Surrogate-model predictions for materials that may not exist.

ML-r2SCAN run on orthorhombic Ca2In [Pnma] finished: electrical resistivity at 300 K = 102 uOhm cm
ML-PBEsol run on orthorhombic RuCu2O3 [Pmmn] finished: electrical resistivity at 300 K = 58 uOhm cm
ML-PBEsol + SOC run on orthorhombic Sc3ZrPt2 [Pmc21] finished: electrical resistivity at 300 K = 138 uOhm cm
ML-r2SCAN run on monoclinic ordered HfGe0.75Si0.25 [P21/m] finished: electrical resistivity at 300 K = 26.5 uOhm cm
ML-PBEsol run on tetragonal Cr3Co4In [P4/mmm] finished: electrical resistivity at 300 K = 69 uOhm cm
ML-PBEsol run on rhombohedral CaAlSi4 [R-3m] finished: electrical resistivity at 300 K = 27.9 uOhm cm
ML-PBEsol run on tetragonal AgPt3 [P4/mmm] finished: electrical resistivity at 300 K = 8.4 uOhm cm
ML-r2SCAN run on hexagonal Zr5Si3 [P63/mcm] finished: electrical resistivity at 300 K = 40.1 uOhm cm
ML-r2SCAN run on orthorhombic Hf3ScC3 [Cmcm] finished: electrical resistivity at 300 K = 30.2 uOhm cm
ML-r2SCAN run on hexagonal Ti3Fe2Al3 [P-62m] finished: electrical resistivity at 300 K = 35.6 uOhm cm
ML-PBEsol run on Ta3Co3C [Fm-3m] finished: electrical resistivity at 300 K = 128 uOhm cm
ML-PBEsol run on cubic YCo2 [Fd-3m] finished: electrical resistivity at 300 K = 37.8 uOhm cm
ML-r2SCAN run on trigonal Tb2ThSnB2 [P31m] finished: electrical resistivity at 300 K = 52 uOhm cm
ML-r2SCAN run on rhombohedral Ni2GeTe5 [R3m] finished: electrical resistivity at 300 K = 49 uOhm cm
ML-r2SCAN run on rhombohedral Y3Zr5N8 [R-3m] finished: electrical resistivity at 300 K = 17.0 uOhm cm
ML-r2SCAN run on cubic Y3Ge3As2Se6 [F-43m] finished: electrical resistivity at 300 K = 110 uOhm cm
ML-r2SCAN run on monoclinic LaY2Hf3Mo15Ir18 [C2/m] finished: electrical resistivity at 300 K = 56 uOhm cm
ML-r2SCAN run on Co4RuGa5 [P4/mmm] finished: electrical resistivity at 300 K = 9.2 uOhm cm
ML-r2SCAN run on tetragonal Hf6Zr19CrSb14 [I422] finished: electrical resistivity at 300 K = 91 uOhm cm
ML-r2SCAN run on CaZnAs2 [P4/nmm] finished: electrical resistivity at 300 K = 27.8 uOhm cm
ML-r2SCAN run on CuP [Fm-3m] finished: electrical resistivity at 300 K = 10.7 uOhm cm
ML-PBEsol + SOC run on tetragonal Zr3Si4SeS [P4/nmm] finished: electrical resistivity at 300 K = 20.8 uOhm cm
ML-PBEsol run on Sc3Hf2N4 [C2/m] finished: electrical resistivity at 300 K = 29.7 uOhm cm
ML-PBEsol + SOC run on antiperovskite Sc3SnC finished: electrical resistivity at 300 K = 24.3 uOhm cm
ML-PBEsol + SOC run on cubic zirconium(IV) carbide [Fm-3m] finished: electrical resistivity at 300 K = 18.0 uOhm cm
ML-r2SCAN run on rhombohedral ScHfZr2N4 [R-3m] finished: electrical resistivity at 300 K = 15.9 uOhm cm
ML-r2SCAN run on tetragonal Zr6SnSi2 [I4/mcm] finished: electrical resistivity at 300 K = 48 uOhm cm
ML-r2SCAN run on tetragonal Ta5Co4P4 [I4/m] finished: electrical resistivity at 300 K = 80 uOhm cm
ML-r2SCAN run on rhombohedral Dy4Mg4TaW3 [R-3m] finished: electrical resistivity at 300 K = 55 uOhm cm
ML-PBEsol run on tetragonal Ba3La3Ir3Rh2 [P-42m] finished: electrical resistivity at 300 K = 52 uOhm cm
ML-PBEsol + SOC run on tetragonal La6CuAu [I4/mmm] finished: electrical resistivity at 300 K = 99 uOhm cm
ML-PBEsol + SOC run on orthorhombic MnIn2Fe8CuRh3 [Pmmm] finished: electrical resistivity at 300 K = 20.8 uOhm cm